## Ac2CrOsO8 (space group P-1)
ML-r²SCAN results
mean electron effective mass: 6 m_e

## Ir3Tl on amorphous HfO2
ML-r²SCAN results
remark: a learned potential made the glass; this method failed a lab check
effective work function: 4.3 eV

## 4H-SiC with an a-B0.6Sr0.4O0.79N0.34 overlayer
ML-r2SCAN with hybrid band edges results
remark: a learned potential made the glass; this method failed a lab check
electron barrier: 1.0 eV

## Ni3Be in contact with a-SiO2
ML-r²SCAN results
remark: a learned potential made the glass
unrelaxed work of separation: 1.0 J/m²